Approximate values: calculated results with some random noise added.

When the (C_O + Cl_O) complex in alpha-aluminum(III) oxide (R-3c, no. 167) (remark: C_O–Cl_O(+7) has rearranged away from the named sites; C_O–Cl_O(+7) may not be converged; C_O–Cl_O(+5) may not be converged; the host may rearrange around C_O–Cl_O(+5); the host may rearrange around C_O–Cl_O(+7)) is treated with approximate hybrid DFT (HSE06), the (7+/5+) CTL above the VBM is 0.52 eV.
With approximate DFT (r2SCAN), the (-/3-) CTL above the VBM for the (Sr_Hf + F_i) complex in baddeleyite-type hafnium(IV) oxide (remark: Sr_Hf–F_i(-1) can rearrange into a lower defect; the host may rearrange around Sr_Hf–F_i(-1); Sr_Hf–F_i can rearrange into a lower defect) is about 0.92 eV.
Entry for the (Cl_O + H_i) complex in alpha-aluminum(III) oxide (remark: at or just beyond a band edge in HSE06): approximate PBE0 (0/2-) CTL above the VBM = about 8.66 eV.
For the (+/0) CTL above the VBM for Ga on Hf's site next to Sc on Hf's site in HfZrO4 (Pc, an ordered alloy) (remark: the host may rearrange around Ga_Hf–Sc_Hf(+1); a lower state of Ga_Hf–Sc_Hf(+1) may be missing; the host may rearrange around Ga_Hf–Sc_Hf(0)), the approximate DFT (r2SCAN) value is -0.30 eV.
